# Output of a DFT surrogate for known or invented materials (not calculations)

Compound	Space group	Functional	vib. free energy (1000 K) [meV per atom]
LiGaCl4	P212121	ML-r2SCAN+rVV10	-399
Nb6Bi2As5Se2	C2/m	ML-r2SCAN+rVV10	-386
AcMn3SeI6Cl	P-1	ML-r2SCAN+rVV10	-545
CrP2O8	C2/c	ML-r2SCAN	-130
SrTa4H6O7	Pm	ML-r2SCAN+rVV10	-110
Al7InGa16Te24As8	P-1	ML-r2SCAN	-445
Ba7Hf7CrNiO24	Pnma	ML-r2SCAN	-272
ZrRhP	Pnma	ML-r2SCAN	-322
CaSbO2F	P21/m	ML-r2SCAN	-279
BaMgPPdF5	Cc	ML-r2SCAN	-311
K(O2)4	P2/m	ML-r2SCAN+rVV10	-323
triclinic Ag2Mo2O7	-	ML-r2SCAN	-280
Ba2Cu2US5	Fdd2	ML-r2SCAN	-418
Cs3HfInS3O2	P63mc	ML-r2SCAN+rVV10	-435
BaLa2Se4	Fd-3m	ML-r2SCAN+rVV10	-508
YSc4TiCuTe6O4	P-4	ML-r2SCAN	-372
Cr(SH)S	Pnma	ML-r2SCAN+rVV10	-177
Ag(CO3)2	P21/c	ML-r2SCAN+rVV10	-144
C12H12N2S2	Imm2	ML-r2SCAN+rVV10	42
Pd7P3	R-3	ML-r2SCAN	-407
BaSc2ZnCo3Rh	Cm	ML-r2SCAN	-415
Ce3Te2	I-4m2	ML-r2SCAN+rVV10	-515
Sb2TeSe2	R-3m	ML-r2SCAN	-537
CaHgSn2As4	I-4	ML-r2SCAN+rVV10	-479
CsKP20	P1	ML-r2SCAN	-314
AgZnF6	P-1	ML-r2SCAN	-298
Rb2(O2)F2	Pm	ML-r2SCAN	-411
Ba2CoWO6	R-3	ML-r2SCAN+U	-272
Ba2BeSbAs	P21/m	ML-r2SCAN+rVV10	-462
C4H6O3S2	P21/c	ML-r2SCAN	2
AgCu2AlTe4	I-42m	ML-r2SCAN+rVV10	-484
Ag2In2TeSe3	C2	ML-r2SCAN+rVV10	-521